Compound	Symmetry	Theory	Plasma frequency ωp [eV]
ZrSrIn2	P4mm	ML-r2SCAN	3.5
trigonal Ta₃WC₂	P-3m1	ML-r2SCAN	4.3